Output of a DFT surrogate (not first-principles results).

| compound | symmetry | functional | remark | predicted minimum direct energy gap [eV] |
|---|---|---|---|---|
| SnSb4Se5S2 | P-3m1 | ML-r2SCAN+rVV10 | - | 0.2 |
| Br<sub>4</sub>RbTl | #52 | ML-r2SCAN+rVV10 | - | 2.2 |
| La<sub>2</sub>LiNaSe<sub>4</sub> | #63 | ML-HSE06 hybrid DFT | - | 2.4 |
| Pd3Sc2S6 | Im-3m | ML-HSE06 hybrid DFT | - | 1.5 |
| B<sub>7</sub>FO<sub>13</sub>V<sub>3</sub> | #219 | ML-HSE06 hybrid DFT | - | 4.0 |
| BaKMoNdO<sub>6</sub> | #216 | ML-HSE06 hybrid DFT | 4f levels left out | 3.3 |
| C<sub>2</sub>HfInN<sub>5</sub> | #9 | ML-r2SCAN+rVV10 | - | 2.8 |
| RaLa2O4 | Cmcm | ML-HSE06 hybrid DFT | - | 4.1 |
| F<sub>12</sub>Na<sub>3</sub>RuTl<sub>2</sub> | #12 | ML-r2SCAN+U | - | 1.0 |
| chromium disulfide (CrS<sub>2</sub>) | #42 | ML-r2SCAN+rVV10 | - | 0.6 |
| InLiSTe | #24 | ML-HSE06 hybrid DFT | - | 2.5 |
| MnO<sub>7</sub>V<sub>2</sub> | #176 | ML-HSE06 hybrid DFT | - | 3.4 |
| BaO<sub>13</sub>Te<sub>6</sub> | #148 | ML-r2SCAN+U | - | 3.6 |
| Al<sub>2</sub>FeI<sub>3</sub>O<sub>12</sub> | #12 | ML-r2SCAN meta-GGA | - | 2.2 |
| Ba<sub>3</sub>IrLaO<sub>6</sub> | #167 | ML-HSE06 hybrid DFT | - | 3.2 |
| S<sub>3</sub>ScTb | #62 | ML-r2SCAN meta-GGA | 4f levels left out | 2.2 |
| Ca<sub>2</sub>HfO<sub>6</sub>Pb | #14 | ML-r2SCAN meta-GGA | - | 3.1 |
| As<sub>2</sub>In<sub>2</sub>N<sub>2</sub>U | #12 | ML-r2SCAN meta-GGA | - | 0.4 |
| Fe<sub>3</sub>Mg<sub>2</sub>O<sub>8</sub>Sc | #15 | ML-r2SCAN+U | - | 2.4 |
| Br<sub>2</sub>Fe<sub>2</sub>Ge | #166 | ML-r2SCAN+rVV10 | - | 0.4 |
| Br<sub>4</sub>Cs<sub>2</sub>Pr<sub>2</sub>SeTe | #12 | ML-HSE06 hybrid DFT | 4f levels left out | 2.8 |
| CuO<sub>27</sub>Ru<sub>2</sub>U<sub>3</sub>V<sub>6</sub> | #63 | ML-HSE06 hybrid DFT | - | 1.3 |
| SrCH<sub>2</sub> | #62 | ML-GW (G0W0 from r2SCAN) | - | 3.6 |
| LuY3Te6 | P-31c | ML-HSE06 hybrid DFT | - | 1.8 |
| CuO<sub>8</sub>S<sub>2</sub>Ti | #148 | ML-r2SCAN meta-GGA | - | 0.8 |
| HfW2MoN6 | C222 | ML-HSE06 hybrid DFT | - | 1.2 |
| Na2CuO2 | Immm | ML-r2SCAN+U | - | 1.8 |
| dehydrated hemimorphite (H<sub>2</sub>O<sub>9</sub>Si<sub>2</sub>Zn<sub>4</sub>) | - | ML-HSE06 hybrid DFT | - | 5.0 |
| magnesium selenate (MgSeO<sub>4</sub>) | #113 | ML-r2SCAN+rVV10 | - | 2.9 |
| Hg<sub>3</sub>I<sub>2</sub>O<sub>2</sub> | #62 | ML-r2SCAN+rVV10 | - | 1.2 |
| ErAgP2Se6 | P-31c | ML-r2SCAN+rVV10 | 4f levels left out | 2.0 |
| Li3LaAs2O8 | P-1 | ML-r2SCAN meta-GGA | - | 5.0 |